Q: What does ML-r²SCAN+U give for ScMnVF6 (space group P312) (at 300 K)?
A: The isotope-pure lattice thermal conductivity (LTC) is 4.9 W/(m·K).

Task: estimate the ML-DFT (r2SCAN) result for monoclinic ZnBrF (space group P2/m) (T = 300 K).
Answer: isotope-pure lattice thermal conductivity (LTC) 2.02 W/(m·K)

Task: estimate the ML-r²SCAN+rVV10 result for monoclinic MgSiCl₂ (space group Pm).
Answer: isotopically pure average lattice thermal conductivity at 300 K (r2SCAN, BTE) 4.8 W/(m·K)

Task: estimate the ML-DFT (r2SCAN) result for rhombohedral Al₃C₂N (space group R3̄c) (T = 300 K).
Answer: isotope-pure lattice thermal conductivity (LTC) 28.9 W/(m·K)

Task: estimate the ML-DFT (r2SCAN) result for Tl2Zr(AsO4)2 (space group P-3) (temperature: 300).
Answer: isotopically pure average lattice thermal conductivity at 300 K (r2SCAN, BTE) 0.63 W/(m·K)

Task: estimate the ML-r²SCAN+U result for suzukiite (BaVSi₂O₇) (T = 300 K).
Answer: isotope-pure lattice thermal conductivity (LTC) 6.1 W/(m·K)

Q: What does ML-r²SCAN+rVV10 give for cubic BaY₂Se₄ (space group Fd3̄m) (T = 300 K)?
A: The isotope-pure lattice thermal conductivity (LTC) is 2.34 W/(m·K).

Q: What does ML-DFT (r2SCAN) give for orthorhombic ZnB₂O₄ (zinc metaborate) (space group Pna2₁)?
A: The isotopically pure average lattice thermal conductivity at 300 K (r2SCAN, BTE) is 13.4 W/(m·K).